Estimates for ideal, clean interfaces

With ML-predicted r2SCAN+rVV10, we obtain for KTbS<sub>2</sub>(0001) covered by molybdenum digermanide (001) (remark: this method failed a lab check: work of separation) a W<sub>sep</sub> of 0.4 J m⁻².
With ML-predicted r2SCAN+rVV10, we obtain for magnesium(10-10) covered by HoTl(111) a W<sub>sep</sub> of 1.57 J m⁻².
Calculations on strontium titanate (100) covered by nickel(111) with ML-predicted r2SCAN+rVV10 (remark: this method failed a lab check: work of separation) yield a W<sub>sep</sub> of 1.51 J m⁻².
With ML-predicted r2SCAN+rVV10, we obtain for hafnium monosilicide (110) covered by niobium diboride (10-11) a W<sub>sep</sub> of 2.75 J m⁻².